ML-r²SCAN gives Be₄B/3C-SiC(001) a γ_int of 2.13 J/m².

ML-r²SCAN gives Ti₃Pt₅/BeTe(110) a γ_int of 1.00 J/m².

ML-r²SCAN gives Ni₅Ga₃/α-Ga₂O₃(0001) a γ_int of 1.49 J/m².

ML-r²SCAN gives ScPd₃/AlN(0001̄) a γ_int of 1.67 J/m².

ML-r²SCAN gives ZrRu/Cd₂SeTe(110) a γ_int of 0.52 J/m².

ML-r²SCAN gives Ca₃Au/CdSe(0001̄) a γ_int of -2.80 J/m².

ML-r²SCAN predicts that MoAl₅/InAs(110) has a γ_int of 1.04 J/m².

ML-r²SCAN predicts that ZrN/AlGaN₂(0001̄) has a γ_int of 0.63 J/m².